orthorhombic Ru5Si3(100)/tetragonal YSi2(001) interface / ML-r2SCAN+rVV10 / contact potential: -0.02 eV
Pm-3m YZn(100) on Pm-3m ZrRh3(111) / ML-r2SCAN+rVV10 / contact potential: -0.40 eV